# Output of a DFT surrogate for materials that may not exist

With ML-DFT (r2SCAN), we obtain for Hg₂O₃ in R3̄ a Debye temperature of the mean phonon frequency of 506 K. With ML-r2SCAN+U, we obtain for MnAlBO₅ in Pnma a Debye temperature of the mean phonon frequency of 1052 K. With ML-DFT (r2SCAN), we obtain for SrCuAsO6 in P312 a Debye temperature of the mean phonon frequency of 761 K. Calculations on In₂HgAs₂S in R3m with ML-r2SCAN+rVV10 yield a Debye temperature of the mean phonon frequency of 281 K. With ML-DFT (r2SCAN), we obtain for Nb₁₀Si₆B in P3̄1m a Debye temperature of the mean phonon frequency of 503 K. With ML-r2SCAN+rVV10, we obtain for MgCdTe2 in P4/mmm a Debye temperature of the mean phonon frequency of 196 K. With ML-r2SCAN+rVV10, we obtain for Ba₄Ca₄MgZn₃P₈ in Cc a Debye temperature of the mean phonon frequency of 333 K. Calculations on RbBO₂ in R3̄c with ML-DFT (r2SCAN) yield a Debye temperature of the mean phonon frequency of 943 K. Calculations on AlCu7Rh2 in P3m1 with ML-DFT (r2SCAN) yield a Debye temperature of the mean phonon frequency of 346 K. With ML-r2SCAN+rVV10, we obtain for LiCd2AlTe4 in I-42m a Debye temperature of the mean phonon frequency of 278 K. Calculations on CaAuTeO₆ in P312 with ML-r2SCAN+U yield a Debye temperature of the mean phonon frequency of 698 K. Calculations on CdPO₃ in Pnma with ML-r2SCAN+U yield a Debye temperature of the mean phonon frequency of 868 K. Calculations on LaPd₃Ga₂ in P6₃/mmc with ML-DFT (r2SCAN) yield a Debye temperature of the mean phonon frequency of 235 K. Calculations on Pb₂TlI₅ in I4/mcm with ML-r2SCAN+rVV10 yield a Debye temperature of the mean phonon frequency of 125 K. With ML-r2SCAN+rVV10, we obtain for SnGe₂Br₃Cl₃ in R3̄m a Debye temperature of the mean phonon frequency of 208 K. Calculations on BiGaSb₂O₈ in C2/c with ML-DFT (r2SCAN) yield a Debye temperature of the mean phonon frequency of 707 K.